# Surrogate-model predictions for possibly hypothetical materials (not first-principles results)

Calculations on non-crystalline As43Se29Ge16Te12 with ML-r2SCAN+D3 (remark: a learned potential made the glass) yield an estimated band gap E_g excluding band-tail states of 1.3 eV.
With ML-r²SCAN, we obtain for non-crystalline Al0.39Si0.39La0.22O1.45N0.16 (remark: a learned potential made the glass) an estimated band gap including tail states of 3.6 eV.
Calculations on amorphous Si49Sc35Y16 oxynitride with 28% N with ML-HSE (remark: a learned potential made the glass) yield an estimated band gap including tail states of 4.3 eV.
With ML-r²SCAN, we obtain for non-crystalline Si0.78Ta0.16Al0.06O1.54N0.34 (remark: a learned potential made the glass) an estimated band gap including tail states of 2.8 eV.
With ML-HSE, we obtain for non-crystalline Y2O3–SiO2–Sc2O3 (29.7 mol% Y2O3, 55.1 mol% SiO2, 15.2 mol% Sc2O3) (remark: a learned potential made the glass) an estimated band gap including tail states of 5.6 eV.
With ML-r²SCAN, we obtain for amorphous Si–Y–Al–O–N (25 at.% Si, 8.9 at.% Y, 1.8 at.% Al, 61.1 at.% O and 3.2 at.% N) (remark: a learned potential made the glass) an estimated band gap including tail states of 4.2 eV.
Calculations on non-crystalline SiO2–MgO–Ta2O5–Al2O3 (41.2 mol% SiO2, 33.8 mol% MgO, 13.7 mol% Ta2O5, 11.2 mol% Al2O3) with ML-r²SCAN (remark: a learned potential made the glass) yield an estimated band gap including tail states of 4.0 eV.
With ML-HSE, we obtain for non-crystalline SiO2–Sc2O3–Ta2O5 (71.8 mol% SiO2, 17.9 mol% Sc2O3, 10.3 mol% Ta2O5) (remark: a learned potential made the glass) an estimated band gap including tail states of 5.3 eV.
Calculations on non-crystalline GeO2–SrO (70 mol% GeO2, 30 mol% SrO) with ML-HSE (remark: a learned potential made the glass) yield an estimated band gap including tail states of 4.5 eV.
Calculations on amorphous Sb64Y32La4 oxynitride with 23% N with ML-r²SCAN (remark: a learned potential made the glass) yield an estimated band gap including tail states of 2.4 eV.
With ML-HSE, we obtain for non-crystalline Te54Sb16Si15Se8As7 (remark: a learned potential made the glass) an estimated band gap E_g excluding band-tail states of 1.6 eV.
Calculations on non-crystalline La2O3–Al2O3–SiO2 (46 mol% La2O3, 31 mol% Al2O3, 23 mol% SiO2) with ML-r²SCAN (remark: a learned potential made the glass) yield an estimated band gap including tail states of 4.2 eV.